## NbV2Te6 (space group P-31m)
ML-r2SCAN+D4 results
estimated band-gap energy: 0.0 eV

## K0.08Te0.48S0.44 glass
ML-r2SCAN+rVV10 results
remark: a learned potential made the glass
mass per unit volume: 4.4 g/cm^3

## Li2CdGeSe2Te2 (space group C2), (101) surface, from the bulk band edges
ML-r2SCAN results
ionisation energy: 5.7 eV

## SrCa3O4 (space group Pm-3m)
ML-r2SCAN results
remark: without LO-TO splitting
maximum zone-center phonon frequency (no LO-TO splitting): 405 cm^-1

## orthorhombic NaRb5Te3 (space group Pnma)
ML-PBEsol results
shear modulus μ: 6 GPa

## P63mc CdSe(0001)B on P63/m Si3N4(0001)
ML-r2SCAN+rVV10 with HSE06 band edges results
valence band step from the substrate to the film: 0.0 eV

## Ge/AlP0.6875Sb0.3125 on Ge(001)
ML-HSE06 with spin–orbit coupling results
remark: this method failed a lab check
valence band step from the second layer to the first layer: 0.8 eV

## orthorhombic Mn2SnPd3O12 (space group Cmmm), promethium-for-palladium substitution, at the defect's most favorable μ limit
ML-r2SCAN with HSE06 band edges results
remark: further charges may be stable
formation energy with the Fermi level at midgap: 3.4 eV

## orthorhombic CaNi2P4 (space group Fddd)
ML-r2SCAN results
estimated band-gap energy: 0.0 eV

## K2PdS2 (space group Immm)
ML-r2SCAN results
estimated band-gap energy: 1.3 eV

## Au2SnI4O14 (space group Cc)
ML-r2SCAN results
conduction-band effective mass: 2.2 m0

## orthorhombic Sr2PO3N (space group Pnma), carbon-for-nitrogen substitution
ML-r2SCAN with HSE06 band edges results
remark: further charges may be stable
(0/-) level relative to the valence band maximum: 2.3 eV